ML estimates for real and hypothetical materials

PtRh$_4$Y$_5$ (P4/mmm, no. 123) by ML-r²SCAN -> reflectance at 633 nm 57 %
GaNi$_{11}$Zn$_3$ (P$\bar{3}$, no. 147) by ML-r²SCAN -> reflectance at 633 nm 67 %